# Learned estimates of DFT results for materials that may not exist

We ran ML-r2SCAN on hexagonal BGaO3 (space group P6_3/mmc) and found that its hole mass is 1.92 m_e. We ran ML-HSE06 on non-crystalline silicon magnesium oxynitride (Si0.94Mg0.06O1.509N0.287) (remark: a learned potential made the glass) and found that its predicted gap with tail states is 4.98 eV. When the (0001) surface of trigonal NaBaAsS3 (space group P-3) is calculated with ML-r2SCAN+rVV10, the ionization potential is 4.45 eV. We ran ML-r2SCAN+rVV10 with HSE06 band edges on a film of Sr3Ti2O7(001) on rhombohedral Al2O3(01-12) and found that its valence offset (film less substrate) is 0.16 eV. When triclinic Ra3SrCa2W2O12 (space group P-1) (at 300 K) is calculated with ML-r2SCAN, the isotopically pure lattice thermal conductivity is 1.32 W/(m K). We ran ML-r2SCAN with HSE06 band edges on Si at the Al position in tetragonal Al2S3 (dialuminum trisulfide) (space group I4_1/amd) (in the growth that favours it most) (remark: further charges may be stable) and found that its formation energy with Fermi level in mid gap is 0.51 eV. When triclinic Ir2WO7 (space group P-1) is calculated with ML-r2SCAN+rVV10, the energy of formation is -1.44 eV per atom. When trigonal BaRhRuO6 (space group P312) is calculated with ML-r2SCAN+U, with HSE06's ε∞, the static permittivity is 20.3. When the (010) surface of Sc2S3 (space group Fddd) is calculated with ML-r2SCAN+rVV10, the ionization potential is 5.87 eV. We ran ML-r2SCAN with HSE06 band edges on interstitial F in IrF3 (space group R-3c) (remark: further charges may be stable) and found that its transition level above valence band (+1/0) is 0.36 eV. We ran ML-HSE06 on tetragonal CsK2ClTe (space group P4/mmm) and found that its predicted band gap is 2.89 eV. When the (001) surface of monoclinic CaMnHf2Se6 (space group C2/m) is calculated with ML-RPBE, the adsorption energy of C by RPBE is 4.50 eV. We ran ML-r2SCAN+rVV10 on AgMg(110) on La2O3(0001) (A-type sesquioxide structure) (remark: this method failed a lab check) and found that its work of separation is 0.90 J/m². We ran ML-r2SCAN+D3 on amorphous As52Ga7Se41 (remark: a learned potential made the glass) and found that its predicted gap without tail states is 1.49 eV. We ran ML-HSE06 + SOC on the interface of InAs0.6875Sb0.3125 with AlAs, (001) orientation, at the in-plane lattice constant of In0.25Ga0.75As (remark: this method failed a lab check) and found that its hole barrier from the first layer into the second is 1.19 eV. We ran ML-r2SCAN on Au in Ti at 450 K and found that its free energy of segregation to grain boundaries is -0.35 eV. We ran ML-r2SCAN+rVV10 with HSE06 band edges on a film of hexagonal BN(0001) on rhombohedral Al2O3(0001), fit 2 and found that its valence offset (film less substrate) is 0.17 eV. When trigonal Sr4Sb2O9 (space group P-3m1) is calculated with ML-r2SCAN, the shear modulus is 50 GPa. When the BaPd(010)/PbS(110) contact is calculated with ML-r2SCAN+rVV10 with HSE06 band edges (remark: this method failed a lab check), the electron barrier is -0.32 eV. We ran ML-r2SCAN on the (211) surface of Nb2Fe (space group P42/mnm) and found that its work function is 4.01 eV. We ran ML-r2SCAN+rVV10 on a film of Pb(111) on PdCoO2(01−12) (delafossite type) (remark: this method failed a lab check) and found that its work of separation is 1.26 J/m². We ran ML-r2SCAN+rVV10 on monoclinic Sr4WN4Cl2 (space group P2_1/m) (remark: without LO-TO splitting) and found that its top optical phonon is 922 cm⁻¹. We ran ML-r2SCAN+rVV10 with HSE06 band edges on the PtTe(0001)/CaS2(112) (I4/mcm) contact (remark: this method failed a lab check) and found that its electron barrier is 1.97 eV. When trigonal HfAu2(SO4)4 (space group P-3) is calculated with ML-r2SCAN (remark: without LO-TO splitting), the top optical phonon is 1345 cm⁻¹. We ran ML-r2SCAN+D3 on amorphous As44Ge10Te46 (remark: a learned potential made the glass) and found that its formation energy is 0.11 eV/atom. When the (0001) surface of hexagonal PtC2O6 (space group P6_3mc) is calculated with ML-r2SCAN, the ionization potential is 7.60 eV. When Pr on Na's site in RbNa2BO3 (space group Pmmn) is calculated with ML-r2SCAN with HSE06 band edges (remark: further charges may be stable; 4f levels left out), the transition level above valence band (+1/0) is 4.60 eV. We ran ML-r2SCAN on rhombohedral CaRa(HfO3)2 (space group R-3) and found that its bulk modulus is 122 GPa. We ran ML-HSE06 on S on Bi's site in Bi2Te2S (space group R-3m) (remark: further charges may be stable) and found that its transition level above valence band (0/-1) is 0.38 eV. When monolayer SnSe on Ni(111) is calculated with ML-r2SCAN+rVV10, the unrelaxed work of separation is 1.70 J/m². We ran ML-r2SCAN on a film of TcNi on amorphous HfO2, with 4.5 O/nm² at the interface (remark: a learned potential made the glass) and found that its unrelaxed work of separation is 2.70 J/m². We ran ML-HSE06 on a vacancy on the O sublattice in orthorhombic CoMn2O5 (space group Imma) (remark: further charges may be stable) and found that its transition level above valence band (0/-1) is 1.52 eV.